ML-r²SCAN predicts that HfTaGeFe (Cmcm) has an interband ε2 (0.5 eV) of 55.
ML-r²SCAN gives monoclinic Sc$_{2}$Mg$_{3}$Co$_{3}$ (P2$_{1}$/m, No. 11) an interband ε2 (0.5 eV) of 59.
ML-r²SCAN predicts that cubic ScMgPdAg (F$\bar{4}$3m, No. 216) has an interband ε2 (0.5 eV) of 81.
ML-r²SCAN gives hexagonal Ba$_{3}$Y$_{2}$CrAs$_{3}$O$_{3}$ (P$\bar{6}$m2, No. 187) an interband ε2 (0.5 eV) of 2.59.
ML-r²SCAN gives monoclinic SrHf$_{2}$Si$_{5}$Ir$_{5}$Ru (Cm, No. 8) an interband ε2 (0.5 eV) of 25.7.
ML-r²SCAN gives rhombohedral Pt$_{6}$ZnAl$_{8}$ (R$\bar{3}$, No. 148) an interband ε2 (0.5 eV) of 25.3.
ML-r²SCAN predicts that La3Y9Co2Ni2Te4 (I-43m) has an interband ε2 (0.5 eV) of 49.
ML-r²SCAN+rVV10 gives rhombohedral NbMoMn$_{3}$P$_{5}$ (R3m, No. 160) an interband ε2 (0.5 eV) of 52.